Estimates for ideal, clean interfaces

Calculations on RuSe2 (100) covered by CoSi (100) with ML-r2SCAN+rVV10 (remark: this method failed a lab check: work of separation) yield a separation work of 2.34 J/m².
With ML-r2SCAN+rVV10, we obtain for Bi2O2Se (103) covered by Mo3B2 (201) (remark: this method failed a lab check: work of separation) a separation work of 1.94 J/m².
With ML-r2SCAN+rVV10, we obtain for ZnTiO3 (0001) with a Zn (0001) overlayer (remark: this method failed a lab check: a work of adhesion's change between two substrates) an ideal work of separation (W_sep) of 0.97 J/m².
Calculations on Pm-3m FeNi3(110) on I23 Bi12SiO20(110) with ML-r2SCAN+rVV10 (remark: this method failed a lab check: work of separation) yield a separation work of 1.52 J/m².
With ML-r2SCAN+rVV10, we obtain for MnGa (001) covered by Nb6C5 (110) a separation work of 3.92 J/m².
With ML-r2SCAN+rVV10, we obtain for PaAs2 (001) covered by ScPt3 (100) a separation work of 3.3 J/m².
Calculations on Au (110) covered by Ti2O (01-11) with ML-r2SCAN+rVV10 yield a separation work of 3 J/m².
With ML-r2SCAN+rVV10, we obtain for BaS3 (001) covered by Pd3Sn (111) (remark: this method failed a lab check: work of separation) a separation work of 1.2 J/m².
Calculations on Nb (100) covered by Nb2Se (001) with ML-r2SCAN+rVV10 yield a separation work of 2.61 J/m².
Calculations on ZrSe2 (0001) covered by GeF2 (101) with ML-r2SCAN+rVV10 yield a separation work of 0.2 J/m².
With ML-r2SCAN+rVV10, we obtain for P-3m1 MgCl2(0001) on R-3 CrI3(0001) a separation work of 0.19 J/m².
Calculations on TlF (100) covered by Co2Si (001) with ML-r2SCAN+rVV10 (remark: this method failed a lab check: work of separation) yield a separation work of 0.75 J/m².